Surrogate-model predictions

Within ML-estimated r2SCAN+rVV10, a Bi$_2$Ru$_2$O$_7$(110)/Nb(110) junction is found to have a work of separation of 4.65 J/m².
a Hf$_2$Ge(101)/SrCO$_3$(101) junction was studied in ML-estimated r2SCAN+rVV10 (remark: this method failed a lab check: work of separation), where its work of separation equals 1.04 J/m².
Within ML-estimated r2SCAN+rVV10, a ZrGe(010)/V$_8$N(100) junction is found to have a work of separation of 3.97 J/m².
Within ML-estimated r2SCAN+rVV10, Cmce Bi2TeO6(010) on R-3m CdCN2(01-12) is found to have a work of separation of 0.72 J/m².
Within ML-estimated r2SCAN+rVV10, a LuPd(100)/ZnF$_2$(101) junction (remark: this method failed a lab check: work of separation) is found to have a work of separation of 2.84 J/m².
Within ML-estimated r2SCAN+rVV10, the interface between Au(111) and V-terminated V$_3$Si(111) (remark: this method has passed no lab check, and failed one on pairs that react) is found to have a work of separation of 3.42 J/m².
an Ir(110)/Pd(111) junction was studied in ML-estimated r2SCAN+rVV10, where its work of separation equals 4.44 J/m².
Within ML-estimated r2SCAN+rVV10, a CoSi$_2$(110)/HfO$_2$(010) (Pbca) junction (remark: this method failed a lab check: work of separation) is found to have a work of separation of 1.83 J/m².
Within ML-estimated r2SCAN+rVV10, a TiSi(001)/VTc(111) junction is found to have a work of separation of 4.08 J/m².
Within ML-estimated r2SCAN+rVV10, a HoTl(110)/AlGa$_3$N$_4$(010) [wurtzite (11-20)] junction (remark: this method failed a lab check: work of separation) is found to have a work of separation of 1.9 J/m².
a Co$_2$B(110)/HoTe(100) junction was studied in ML-estimated r2SCAN+rVV10, where its work of separation equals 2.54 J/m².
a TiAl$_3$(112)/HgF$_2$(110) junction was studied in ML-estimated r2SCAN+rVV10 (remark: this method failed a lab check: work of separation), where its work of separation equals 3.86 J/m².
a VTc(111)/SrTa$_2$O$_6$(101) junction was studied in ML-estimated r2SCAN+rVV10 (remark: this method failed a lab check: work of separation), where its work of separation equals 1.45 J/m².
C2/m TaAs2(10-1) on P63/mmc LaSeF(10-14) was studied in ML-estimated r2SCAN+rVV10 (remark: this method failed a lab check: work of separation), where its work of separation equals 0.65 J/m².
a TiO(001)/Co$_2$MnSi(211) junction was studied in ML-estimated r2SCAN+rVV10, where its work of separation equals 2.96 J/m².
Within ML-estimated r2SCAN+rVV10, the interface between V(110) and Sr-terminated SrHfO$_3$(010) (remark: this method failed a lab check: a work of adhesion's change between two substrates) is found to have a work of separation of 1.47 J/m².
F-43m BN(111)B on Pnma BaI2(001) was studied in ML-estimated r2SCAN+rVV10, where its work of separation equals 0.73 J/m².
a VIr$_3$(111)/InGaSb$_2$(100) [zincblende (110)] junction was studied in ML-estimated r2SCAN+rVV10 (remark: this method failed a lab check: work of separation), where its work of separation equals 2.15 J/m².
a WC(10$\bar{1}$1)/PrH$_2$(111) junction was studied in ML-estimated r2SCAN+rVV10, where its work of separation equals 2.68 J/m².
Within ML-estimated r2SCAN+rVV10, a K(100)/ZrGe$_2$(021) junction is found to have a work of separation of 1.05 J/m².
Within ML-estimated r2SCAN+rVV10, a Pt$_2$Si(112)/Li$_2$Te(110) junction (remark: this method failed a lab check: work of separation) is found to have a work of separation of 1.1 J/m².
a hexagonal CdS(11$\bar{2}$0)/RuSi(110) junction was studied in ML-estimated r2SCAN+rVV10, where its work of separation equals 1.42 J/m².
a PdGa(100)/ScPt$_3$(100) junction was studied in ML-estimated r2SCAN+rVV10, where its work of separation equals 3.32 J/m².
Within ML-estimated r2SCAN+rVV10, C2/m Ni3Sn4(20-1) on Pmmn Cu3Al(100) is found to have a work of separation of 2.28 J/m².
Within ML-estimated r2SCAN+rVV10, a TbMg(100)/LaS(100) junction is found to have a work of separation of 1.31 J/m².
Within ML-estimated r2SCAN+rVV10, a RuB$_2$(001)/BaCl$_2$(100) junction (remark: this method failed a lab check: work of separation) is found to have a work of separation of 0.89 J/m².
a HfSi(110)/GdTaO$_4$(001) junction was studied in ML-estimated r2SCAN+rVV10 (remark: this method failed a lab check: work of separation), where its work of separation equals 1.23 J/m².
Within ML-estimated r2SCAN+rVV10, P4/mbm V3B2(100) on P6/mmm YCu5(11-21) is found to have a work of separation of 3.84 J/m².
P-6m2 MoC(10-10) on F-43m YPtSb(100) was studied in ML-estimated r2SCAN+rVV10 (remark: this method failed a lab check: work of separation), where its work of separation equals 2.6 J/m².
Within ML-estimated r2SCAN+rVV10, Fm-3m CeO2(110) on I-42d ZnGeAs2(110) is found to have a work of separation of 1.37 J/m².
a TiSi$_2$(021) (Cmcm)/ScRh$_3$(110) junction was studied in ML-estimated r2SCAN+rVV10, where its work of separation equals 5.05 J/m².
Within ML-estimated r2SCAN+rVV10, a Nb(110)/V$_3$Sb(111) junction is found to have a work of separation of 4.12 J/m².